Surrogate-model predictions for known or invented materials (not calculations).

Ba3Ir2Zn7 (I4/mmm) by ML-r2SCAN -> formation enthalpy with spin-orbit coupling -0.33 eV/atom
La5Sn2Sb (I4/mcm) by ML-r2SCAN -> elastic stiffness C33 68 GPa
F32In6LiNa2Pb4Sc3 (P2/m) by ML-r²SCAN shifted to the HSE06 gap -> optical absorption edge at 1 μm⁻¹ (direct transitions only) 3.94 eV
AuCuSe4Y2 (P21/c) by ML-r2SCAN -> energy of cohesion 4.62 eV/atom
MnGe (P6/mmm) by ML-r2SCAN -> T_vis of a 10 nm film 23.5 %
amorphous Y0.43Si0.36Al0.21O1.68 by ML-r²SCAN+rVV10 (remark: a learned potential made the glass) -> average bond length d_avg 2.035 Å
Mn2S12Sb3Sc (C2/c) by ML-r²SCAN+U -> separation between the lowest conduction band and the next one of the same spin 0.04 eV
Sm2O2Te(103) on YPO4(110), lattice match 2 by ML-r²SCAN+rVV10 -> interfacial dipole shift -0.48 eV
C14H13PS (P21) by ML-r2SCAN -> predicted volume deformation potential of the minimum direct band gap 0.72 eV
AsBa6BiPS (P21/c) by ML-r²SCAN+rVV10 -> (ρλ)_max (worst transport axis) 207 ×10⁻¹⁶ Ω m²
TiCr2Si6 (P6222) by ML-r2SCAN -> lowest volume plasmon energy E_p 20.5 eV
La4MgPt3 (I4/mmm) by ML-r2SCAN -> LSPR quality factor −ε′/ε″ (λ = 633 nm) 0.24
K16Nb4O48Pa3Ta9 (C2/m), barium substituting for potassium by ML-r²SCAN, against HSE06's band edges -> ionisation energy of the defect's deepest level with respect to the closer band edge 0.400 eV
Mn3WO6 (R-3), at 300 K by ML-r²SCAN+U -> frequency at 50% cumulative lattice thermal conductivity 49.0 1/cm
GeO8P2Sr (P-3), at T = 300 K by ML-r2SCAN -> lattice thermal diffusivity (D_lat) 1.13 mm²/s
Ba4Br6O (Fd-3m) by ML-r²SCAN+rVV10 -> density of states effective mass of holes 15.9 m0